Machine-learning estimates, not calculations

* 4H-SiC, Sn_int with charge +4: ML-estimated HSE06 migration enthalpy 3.64 eV
* AlAs, C(i) in the +2 charge state, zinc-blende: ML-estimated r2SCAN energy barrier for diffusion (excluding formation) 0.92 eV
* bixbyite In2O3, W_int in charge state +2: ML-predicted HSE06 rate-limiting migration barrier 1.74 eV
* orthorhombic NiSi, substitutional Br on the Ni sublattice diffusing with a Ni vacancy: ML-r2SCAN diffusion barrier 2.32 eV
* ZnSe, mobile interstitial Pt, q = +2, zinc-blende: ML-predicted r2SCAN hopping barrier for long-range diffusion 0.78 eV
* GaN (P63mc), migration of interstitial nickel, wurtzite, charge +3: ML-predicted HSE06 rate-limiting migration barrier 1.59 eV
* CdTe (F-43m), vacancy-mediated scandium diffusion, zinc-blende, on Cd's site, paired with a vacancy of Cd, charge -1: ML-estimated r2SCAN hopping barrier for long-range diffusion 1.21 eV
* zircon, ZrSiO4, diffusing Ge interstitials carrying total charge 0: estimated r2SCAN migration energy 0.41 eV
* GaP, Ag(i) in the +2 charge state, zinc-blende: ML-estimated r2SCAN kinetic barrier to long-range diffusion 0.59 eV
* InGaAs2 (P-4m2), W atom at an interstitial site in charge state +2, ordered zinc-blende: ML-estimated HSE06 migration enthalpy 1.07 eV
* HfO2 (P21/c), diffusing Co interstitials, q = +3, monoclinic: ML-r2SCAN rate-limiting migration barrier 3.74 eV
* ZnTe (F-43m), substitutional S on the Te sublattice diffusing with a Te vacancy carrying total charge +2, zinc-blende: ML-r2SCAN migration energy 1.47 eV
* BN (F-43m), +2 state of Nb(i), zinc-blende: ML-estimated r2SCAN long-range migration barrier 1.94 eV
* wurtzite ZnO, N_O–V_O complex in the +3 charge state: ML-predicted r2SCAN activation energy for migration 1.36 eV
* TiSi2 (Fddd), vacancy-mediated Ni_Si (V_Si partner), C54: surrogate r2SCAN rate-limiting migration barrier 1.23 eV
* BeO (P63mc), vacancy-mediated C_O (V_O partner) in charge state 0, wurtzite: ML-r2SCAN kinetic barrier to long-range diffusion 3.18 eV
* Cu2O (Pn-3m), interstitial Mo atoms [+3], cuprite: ML-predicted r2SCAN migration barrier 0.93 eV
* Y2O3 (Ia-3), Ni on interstitial sites in the +1 charge state, bixbyite: surrogate HSE06 rate-limiting migration barrier 0.97 eV
* TiO2 (I41/amd), W migration by the interstitial mechanism, anatase, charge +2: ML-predicted r2SCAN activation energy for migration 1.74 eV
* zinc-blende BAs, Ta atom at an interstitial site in charge state +2: ML-predicted r2SCAN rate-limiting migration barrier 2.64 eV
* MgO (Fm-3m), interstitial chlorine diffusion, rock-salt, charge -1: ML-estimated r2SCAN hopping barrier for long-range diffusion 1.08 eV
* zinc-blende ZnS, vacancy-assisted Ge on Zn sites (with V_Zn), q = -2: ML-estimated r2SCAN rate-limiting migration barrier 1.62 eV
* Sc2O3, Sr_Sc + V_Sc complex carrying total charge -4, bixbyite: surrogate HSE06 activation energy for migration 2.77 eV
* YOF (R-3m), vanadium migration by the interstitial mechanism, rhombohedral, charge 0: surrogate r²SCAN migration barrier 1.89 eV
* MoS2 (P63/mmc), Ru migration by the interstitial mechanism, bulk 2H, charge +1: estimated r2SCAN migration barrier 1.31 eV
* Si (Fd-3m), substitutional N on the Si sublattice diffusing with a Si vacancy, q = +1, diamond-cubic: ML-predicted r2SCAN kinetic barrier to long-range diffusion 2.78 eV
* C (Fd-3m), bismuth migration by the vacancy mechanism, diamond-cubic, on C's site, paired with a vacancy of C, charge +1: ML-r2SCAN migration enthalpy 11.09 eV
* HfSiO4, +3 state of Mo in interstitial configuration, zircon-type: ML-r2SCAN migration energy 0.91 eV
* Al (Fm-3m), vacancy-assisted Ti on Al sites (with V_Al), fcc: surrogate r2SCAN migration barrier 1.46 eV
* tetragonal ZrO2, Te interstitial with charge +2: ML-estimated r2SCAN energy barrier for diffusion (excluding formation) 1.65 eV
* SiGe, ordered as zinc blende (the real alloy is random), Zr in interstitial configuration carrying total charge +4: ML-estimated HSE06 energy barrier for diffusion (excluding formation) 2 eV
* LaAlO3 (R-3c), interstitial Si diffusion, rhombohedral, charge +4: estimated r2SCAN migration barrier 2.29 eV